Surrogate-model predictions for known or invented materials:

| crystal | functional | interface energy [J/m²] |
|---|---|---|
| YPd3/SiGe(110) contact | ML-r2SCAN | 0.0 |
| V3Pt/GaN(0001) contact | ML-r2SCAN | 1.2 |
| PdSi on InAs(001) | ML-r2SCAN | 0.7 |
| Hf3Si2 on InGaAs2(110) | ML-r2SCAN | 0.7 |